Surrogate-model predictions

Within estimated r2SCAN+rVV10, hexagonal WC(10-10) deposited on rock-salt TbAs(100) is found to have a work of separation of 2.26 J/m².

cubic Pd16S7(110) deposited on cubic Cu3Au(110) was studied in estimated r2SCAN+rVV10, where its work of separation equals 3.03 J/m².

hexagonal InN(0001)A deposited on cubic BeS(111)B was studied in estimated r2SCAN+rVV10, where its work of separation equals 3.9 J/m².

Within estimated r2SCAN+rVV10, bcc K(111) deposited on TiSi2(010) (Fddd) is found to have a work of separation of 1.08 J/m².

the interface between CuAu(101) and HfSi2(101) was studied in estimated r2SCAN+rVV10 (remark: this method has passed no lab check, and failed one on pairs that react), where its work of separation equals 2.54 J/m².

cubic SrMg(111) deposited on hexagonal La(0001) was studied in estimated r2SCAN+rVV10, where its work of separation equals 1.45 J/m².

Within estimated r2SCAN+rVV10, Fm-3m Al(110) on P6/mmm La10Si8O3(10-10) is found to have a work of separation of 1.7 J/m².

Within estimated r2SCAN+rVV10, tetragonal MgF2(110) deposited on half-Heusler LiZnN(100) is found to have a work of separation of 0.6 J/m².